Machine-learning estimates, not calculations

Ag (111) [Fm-3m]/Sr<sub>3</sub>BiN (110) [Pm-3m] interface
functional: estimated r2SCAN+rVV10
remark: this method failed a lab check: work of separation
work of separation: 0.84 J/m²

Pd<sub>7</sub>Se<sub>2</sub> (100) [P2<sub>1</sub>/c]/NaRhO<sub>2</sub> (0001) [R-3m] interface
functional: estimated r2SCAN+rVV10
remark: this method failed a lab check: work of separation
work of separation: 1.14 J/m²